Rough figures, taken from calculations and perturbed at random.

Going by approximate PBE0, the ε(2−/−) − E$_{v}$ for a Si atom occupying an Al lattice site paired with a Cl atom occupying an O lattice site in alpha-Al$_{2}$O$_{3}$ (remark: Cl_O–Si_Al(-2) has rearranged away from the named sites; the host may rearrange around Cl_O–Si_Al(-2)) should be 8.16 eV.
For an Al monovacancy paired with a C atom occupying an Al lattice site in sapphire (Al$_{2}$O$_{3}$), the approximate HSE06 ε(0/+) − E$_{v}$ is about 1.10 eV.
Here the segregation energy from bulk In$_{0.5}$Al$_{0.5}$P for substitutional Fe on the Al, Ga or In site at the In$_{0.5}$Al$_{0.5}$P/In$_{0.5}$Ga$_{0.5}$P(001) heterointerface (sheet concentration of 1.55×10¹⁴ atoms/cm²) is given by approximate r²SCAN as -0.06 eV.
Entry for Sc in place of Al, Ga or In at the interface of In0.5Al0.5As on In0.5Ga0.5As(001) (1.44×10¹⁴ per cm²): approximate HSE06 change in the band offsets of In$_{0.5}$Al$_{0.5}$As relative to In$_{0.5}$Ga$_{0.5}$As = 0.01 eV.
Method: approximate r²SCAN; property: work of adhesion W$_{ad}$ for rigid separation; structure: the W$_{3}$Ag/SiO$_{2}$ interface (remark: a learned potential made the glass); value: about 0.80 J/m².
Q: What is the approximate r²SCAN diffusion barrier in the (0 0 1) plane (upper limit) for migration of the N$_{O}$–V$_{O}$ pair in β-Ga$_{2}$O$_{3}$ (1- charge state)? A: about 4.1 eV.
For F on O's site next to La on Zr's site in monoclinic ZrO2 (P21/c) (remark: at or just beyond a band edge in HSE06), approximate PBE0 gives the ε(2−/0) − E$_{v}$ as about 6.30 eV.
The entry for an O monovacancy paired with a Sc atom occupying a Hf lattice site in monoclinic HfZrO$_{4}$ (Pc, compositionally ordered alloy) records the approximate HSE06 binding energy of the complex for Sc$_{Hf}^{0}$ + V$_{O}^{2+}$ ⇌ (Sc$_{Hf}$–V$_{O}$)$^{2+}$ (energy released on pairing) as about 0.1 eV.
According to approximate PBE0, the ε(−/0) − E$_{v}$ for a Si monovacancy paired with a Hf atom occupying a Si lattice site in low quartz (SiO$_{2}$) (remark: the host may rearrange around Hf_Si–v_Si(-1); Hf_Si–v_Si can rearrange into a lower defect) equals about 2.14 eV.
Note on migration of the Ru$_{Ta}$–V$_{Ta}$ pair in bcc Ta: vacancy–solute binding energy (positive values indicate attraction) with approximate r²SCAN is about 0.37 eV.
For the work of adhesion W$_{ad}$ for rigid separation of the Co$_{3}$Ag/SiO$_{2}$ interface (remark: a learned potential made the glass), approximate r²SCAN yields about 0.17 J/m².
For a Mg atom occupying a Ti lattice site paired with a Mg atom occupying a Ti lattice site in tetragonal SrTiO$_{3}$ (remark: sensitive to the host's soft mode; the perfect host can distort, which the reference lacks; the host may rearrange around Mg_Ti–Mg_Ti(0); the host may rearrange around Mg_Ti(0)), we find the approximate HSE06 binding energy of the complex for neutral pair from neutral constituents (energy released on pairing) to be 0.09 eV.
For the upper-bound migration barrier for 3D percolation of Cu$_{i}$ migration in zircon-type ZrSiO$_{4}$ (1+ charge state), approximate r²SCAN yields 2.8 eV.
The binding energy of the complex for neutral pair from neutral constituents (energy released on pairing) for a B atom occupying a Si lattice site paired with an As atom occupying a Si lattice site in zinc-blende SiGe (compositionally ordered alloy) (remark: As_Si–B_Si(0) can rearrange into a lower defect; B_Si(-1) can rearrange into a lower defect), according to approximate HSE06, is 1.63 eV.
Within approximate r²SCAN, the energy of segregation from the germanium interior to the interface for the Si$_{0.5}$Ge$_{0.5}$/Ge(001) heterojunction with Br incorporated interstitially at the interface (sheet concentration of 1.55×10¹⁴ atoms/cm²) (remark: the alloy is an ordered stand-in) comes to -0.1 eV.
Evaluating the work of adhesion W$_{adh}$ for rigid separation for the 1T-TaSe$_{2}$/single-layer α-In$_{2}$Se$_{3}$ (tetrahedral In down) junction with approximate r²SCAN+rVV10 gives 0.47 J/m².
For the change in electron Schottky barrier height of As for Si in the film (site 11, with 5 Ti and 2 Si as neighbours) at a contact of amorphous Ti0.50Si0.50 on Si, sample 6, approximate HSE06 (VASP, unrelaxed, k points: 2) yields about 0.0 eV.
